Estimates for ideal, clean interfaces

film of W(110) on FeSi-structured CoSi(001) by ML-predicted r2SCAN+rVV10 (remark: this method has passed no lab check, and failed one on pairs that react) → ideal work of separation 4.8 J/m^2
P213 CoSi(111) on R-3m RbNdO2(0001) by ML-predicted r2SCAN+rVV10 (remark: this method failed a lab check: work of separation) → ideal work of separation 0.7 J/m^2
Fm-3m LaS(100)/Fm-3m HfN(100) junction by ML-predicted r2SCAN+rVV10 → ideal work of separation 1 J/m^2
film of Ir(111) on Al-terminated 211 MAX-structured Nb2AlC(0001) by ML-predicted r2SCAN+rVV10 (remark: this method has passed no lab check, and failed one on pairs that react) → ideal work of separation 5.2 J/m^2
I4/mcm CuAl2(101)/P6_3/mmc Pt2B(0001) junction by ML-predicted r2SCAN+rVV10 → ideal work of separation 3.8 J/m^2
Fm-3m DyH2(111) on P63/mmc Ru(0001) by ML-predicted r2SCAN+rVV10 → ideal work of separation 3.1 J/m^2
I4/mmm TiGa3(112)/P2_12_12 Pd7Se4(100) junction by ML-predicted r2SCAN+rVV10 → ideal work of separation 2.7 J/m^2
P-6m2 ZrTe(11-20)/P6_3/mcm Sc5Si3(0001) junction by ML-predicted r2SCAN+rVV10 → ideal work of separation 2.1 J/m^2
I4/mcm Ta2Ni(101)/R-3m SrCN2(11-20) junction by ML-predicted r2SCAN+rVV10 (remark: this method failed a lab check: work of separation) → ideal work of separation 1.3 J/m^2
Fm-3m Au(100)/P4/mbm V3B2(100) junction by ML-predicted r2SCAN+rVV10 → ideal work of separation 4.1 J/m^2
R-3m PdCoO2(01-12)/P2_1/m NbSe3(10-1) junction by ML-predicted r2SCAN+rVV10 → ideal work of separation 0.6 J/m^2
Pm-3m PrHg(110)/P3_121 Te(10-10) junction by ML-predicted r2SCAN+rVV10 (remark: this method failed a lab check: work of separation) → ideal work of separation 1.7 J/m^2
I4_1md NbAs(101)/Pm-3m MgPd(110) junction by ML-predicted r2SCAN+rVV10 → ideal work of separation 2.3 J/m^2
I4/mmm Li2CN2(100) on F-43m BN(110) by ML-predicted r2SCAN+rVV10 → ideal work of separation 0.9 J/m^2
R-3m PtTe(0001)/Pm-3m BaNbO3(100) junction by ML-predicted r2SCAN+rVV10 → ideal work of separation 1.2 J/m^2
P4/mbm Nb3Si2(111)/Pbcn FeAl3Si2(100) junction by ML-predicted r2SCAN+rVV10 → ideal work of separation 3.4 J/m^2
Pnnm CuSe2(001)/Pnma YCuS2(100) junction by ML-predicted r2SCAN+rVV10 (remark: this method failed a lab check: work of separation) → ideal work of separation 0.9 J/m^2
P4/mmm CoPt(101)/Cmc2_1 Al4CO4(110) junction by ML-predicted r2SCAN+rVV10 (remark: this method failed a lab check: work of separation) → ideal work of separation 0.9 J/m^2
Pmn2_1 TaIrTe4(001)/R-3m YOF(0001) junction by ML-predicted r2SCAN+rVV10 (remark: this method failed a lab check: work of separation) → ideal work of separation 0.3 J/m^2
Im-3m Mo(110)/Fd-3m Fe3O4(100) junction by ML-predicted r2SCAN+rVV10 → ideal work of separation 3.3 J/m^2
Fm-3m Cu(111)/I4/mcm Hf2Si(211) junction by ML-predicted r2SCAN+rVV10 → ideal work of separation 3.5 J/m^2
CuAu(101) on SiO2(111) (α-cristobalite structure) by ML-predicted r2SCAN+rVV10 (remark: this method failed a lab check: a work of adhesion's change between two substrates) → ideal work of separation 0.5 J/m^2
I4/mmm ZrAl3(001) on F-43m CuI(100) by ML-predicted r2SCAN+rVV10 (remark: this method failed a lab check: work of separation) → ideal work of separation 0.9 J/m^2
I-4 Zr3Te(100) on P4/nmm PrOCl(001) by ML-predicted r2SCAN+rVV10 (remark: this method failed a lab check: work of separation) → ideal work of separation 0.8 J/m^2
I4/mcm Co2B(101) on R-3m RbTmO2(0001) by ML-predicted r2SCAN+rVV10 (remark: this method failed a lab check: work of separation) → ideal work of separation 0.4 J/m^2
Fm-3m Cu(110) on Pm-3m FeNi3(100) by ML-predicted r2SCAN+rVV10 → ideal work of separation 4 J/m^2